# Output of a DFT surrogate for real and hypothetical materials (not calculations)

We ran ML-r2SCAN on paired La-on-Ti and Ti-on-La antisites in La2TiS5 in Pnma (charge: 0) and found that its total energy change on exchanging the positions of two nearby atoms is 3.1 eV.
We ran ML-r2SCAN on Ni3InSn2 in P6/mmm and found that its E_form is -0.2 eV per atom.
When the Pd host with In solute at T = 450 K is calculated with ML-r2SCAN, the grain boundary segregation free energy is -0.1 eV.
We ran ML-r2SCANh on NaIn7As6Te2 in P-4m2 and found that its ε(0) is 13.
When H31C36N5O6 in Pnnm is calculated with ML-r2SCAN+rVV10, the hole effective mass is 8 mₑ.
We ran ML-HSE06 on Na2CaIr4O8 in Cmce and found that its estimated bandgap energy is 2.2 eV.
When a Ge_Bi center in Bi2Ti2O7 in C2/m (in the growth regime where the defect forms most readily) is calculated with ML-r2SCAN with HSE06 band edges (remark: further charges may be stable), the formation energy for EF in the middle of the band gap is 1.1 eV.
When amorphous As27Ge43Te30 is calculated with ML-r2SCAN+rVV10 (remark: a learned potential made the glass), the per-atom formation energy is 0.1 eV per atom.
We ran ML-r2SCAN+rVV10 with HSE06 band edges on Bi(0001) on PbWO4(101) (scheelite structure) and found that its n-type SBH is 2.1 eV.
We ran ML-r2SCAN+rVV10 with HSE06 band edges on CsCl-type HoHg (111)/trigonal SrGeTeO6 (11-22) (remark: this method failed a lab check; 4f levels left out) and found that its n-type SBH is 0.5 eV.
When a (001)-oriented surface of Cs3BP2 in Immm is calculated with ML-r2SCAN+rVV10, the IP is 1.9 eV.
When a Pd3P/diamond (100) stack is calculated with ML-r2SCAN with HSE06 band edges (remark: this method failed a lab check), the n-type SBH is 4.4 eV.
We ran ML-HSE06 on HoMgInTe4 in Fd-3m and found that its optical dielectric constant is 7.5.
When a (100)-oriented surface of TaFeO4 in Cmmm is calculated with ML-r2SCAN+U, the IP is 7.4 eV.
When Rb5Ti3ON5 in Ima2 is calculated with ML-r2SCAN, the shear modulus G is 19 GPa.
When a (10-2)-oriented surface of AuCAs in P-1 is calculated with ML-r2SCAN+rVV10, the electron work function is 4.9 eV.
We ran ML-HSE06 + spin-orbit coupling on the interface of In0.5625Ga0.4375As0.9375P0.0625 with In0.625Ga0.375As0.4375P0.5625, coherently strained to (110)-oriented GaAs (remark: this method failed a lab check) and found that its ΔEv (In0.5625Ga0.4375As0.9375P0.0625 relative to In0.625Ga0.375As0.4375P0.5625) is 0.3 eV.
When K3Y3ZrS8 in R-3m is calculated with ML-HSE06, the estimated bandgap energy is 2.9 eV.
We ran ML-r2SCAN on SrAu2ZnAl in I-4m2 and found that its shear modulus G is 19 GPa.
When K2YZr3N6 in C2/m is calculated with ML-r2SCAN, the bare plasma frequency ωpl is 2.1 eV.
We ran ML-r2SCAN+rVV10 with HSE06 band edges on 4H SiC(10-10) on P-4m2 AlInAs2(112) [zincblende (110)] and found that its ΔEv (SiC relative to AlInAs2) is -0.8 eV.
We ran ML-r2SCAN+rVV10 with HSE06 band edges on a PdTe2 contact to 1L-PdS2 (remark: this method failed a lab check) and found that its n-type SBH is 0.7 eV.
When a Sb_Te center in Ba4MgTeO8 in Cmmm is calculated with ML-HSE06 (remark: further charges may be stable), the (0/-) acceptor level above the valence band is 0.6 eV.
We ran ML-r2SCAN+rVV10 on amorphous Si51Lu43B6 oxide (remark: a learned potential made the glass) and found that its per-atom formation energy is -3.3 eV per atom.